* NiAu2Zn [P4/mmm]: ML-r²SCAN resistivity at 300 K 8.0 μΩ cm